Task: estimate the ML-r2SCAN meta-GGA result for triclinic Hf3 Mg7 N10 Sn1 in #2 (for T = 300 K).
Answer: isotopically pure κph 7.5 W/(m K)

Q: What does ML-r2SCAN meta-GGA give for tetragonal N4 O1 Si1 Th1 Y2 in #123 (for T = 300 K)?
A: The isotopically pure κph is 5.0 W/(m K).

Task: estimate the ML-r2SCAN meta-GGA result for orthorhombic O8 Pd1 Sn3 in #65 (temperature: 300).
Answer: isotopically pure average lattice thermal conductivity at 300 K (r2SCAN, BTE) 40 W/(m K)

Task: estimate the ML-r2SCAN+rVV10 result for orthorhombic Ca6 Mg1 Sb6 Zn2 in #72 (for T = 300 K).
Answer: isotopically pure κph 1.36 W/(m K)

Task: estimate the ML-r2SCAN+U+rVV10 result for trigonal K3 Ni1 Np2 O9 in #156 (for T = 300 K).
Answer: isotopically pure κph 2.99 W/(m K)

Task: estimate the ML-r2SCAN+rVV10 result for monoclinic As1 Cd4 Na3 Sb3 Si1 in #15 (temperature: 300).
Answer: isotopically pure average lattice thermal conductivity at 300 K (r2SCAN, BTE) 0.66 W/(m K)

Q: What does ML-r2SCAN meta-GGA give for monoclinic Li1 O2 Sc1 in #14?
A: The isotopically pure average lattice thermal conductivity at 300 K (r2SCAN, BTE) is 8.0 W/(m K).

Task: estimate the ML-r2SCAN meta-GGA result for monoclinic As1 Ga2 In1 Se3 in #8.
Answer: isotopically pure average lattice thermal conductivity at 300 K (r2SCAN, BTE) 5.9 W/(m K)

Task: estimate the ML-r2SCAN meta-GGA result for BaNb2Si4O14 in P41212 (temperature: 300).
Answer: isotopically pure average lattice thermal conductivity at 300 K (r2SCAN, BTE) 1.98 W/(m K)

Task: estimate the ML-r2SCAN meta-GGA result for orthorhombic Cd1 O4 Sc2 in #62 (temperature: 300).
Answer: isotopically pure average lattice thermal conductivity at 300 K (r2SCAN, BTE) 3.3 W/(m K)

Q: What does ML-r2SCAN+rVV10 give for orthorhombic Cs2 P2 Zr1 in #72 (for T = 300 K)?
A: The isotopically pure κph is 1.21 W/(m K).

Q: What does ML-r2SCAN+rVV10 give for tetragonal In1 La1 Te2 in #141 (temperature: 300)?
A: The isotopically pure average lattice thermal conductivity at 300 K (r2SCAN, BTE) is 1.43 W/(m K).

Q: What does ML-r2SCAN meta-GGA give for Cs4HgGa12As6P4 in I-43m (temperature: 300)?
A: The isotopically pure average lattice thermal conductivity at 300 K (r2SCAN, BTE) is 3.9 W/(m K).

Q: What does ML-r2SCAN+rVV10 give for triclinic H21C25NClO8 in #2 (for T = 300 K)?
A: The isotopically pure κph is 1.59 W/(m K).

Task: estimate the ML-r2SCAN meta-GGA result for rhombohedral Cs1 F6 In1 Tl2 in #166.
Answer: isotopically pure average lattice thermal conductivity at 300 K (r2SCAN, BTE) 0.50 W/(m K)

Q: What does ML-r2SCAN meta-GGA give for orthorhombic Cr1 Se3 Y1 in #62 (for T = 300 K)?
A: The isotopically pure κph is 2.12 W/(m K).

Task: estimate the ML-r2SCAN meta-GGA result for tetragonal B4 Ba1 Nb4 O25 Si4 in #139.
Answer: isotopically pure average lattice thermal conductivity at 300 K (r2SCAN, BTE) 8.9 W/(m K)

Task: estimate the ML-r2SCAN meta-GGA result for rhombohedral Ca2 O8 Ti3 in #166.
Answer: isotopically pure average lattice thermal conductivity at 300 K (r2SCAN, BTE) 4.2 W/(m K)

Task: estimate the ML-r2SCAN meta-GGA result for rhombohedral Cr1 Cs1 S2 in #166 (for T = 300 K).
Answer: isotopically pure κph 6.6 W/(m K)

Task: estimate the ML-r2SCAN meta-GGA result for monoclinic Li2 O4 Si1 Zn1 in #7 (for T = 300 K).
Answer: isotopically pure κph 13.1 W/(m K)

Task: estimate the ML-r2SCAN+rVV10 result for orthorhombic B1 C1 K1 Na1 Se8 in #36 (for T = 300 K).
Answer: isotopically pure κph 0.35 W/(m K)

Q: What does ML-r2SCAN meta-GGA give for Ga5P3Te2O in Pmm2 (at 300 K)?
A: The isotopically pure κph is 10.0 W/(m K).

Q: What does ML-r2SCAN meta-GGA give for AuOBr in R-3 (at 300 K)?
A: The isotopically pure κph is 2.47 W/(m K).

Q: What does ML-r2SCAN+U give for monoclinic Mn1 O6 P1 Pt1 in #15 (for T = 300 K)?
A: The isotopically pure κph is 12.2 W/(m K).